Estimates from a network trained on simulations for possibly hypothetical materials.

## Hf2Mg4Zr2Ge3C [I-4m2]
ML-r2SCAN results
lowest plasmon excitation energy: 16.7 eV

## SnSr2AsP [P21/m, monoclinic]
ML-r2SCAN+rVV10 and r2SCAN results
polaron binding energy for holes: 23.0 meV

## FeIn3 [Pnma, orthorhombic]
ML-r2SCAN results
energy width of the spin-wave spectrum: 222 meV

## AuPdHf4 [P4/mmm, tetragonal]
ML-r2SCAN results
second-order elastic constant C13: 119 GPa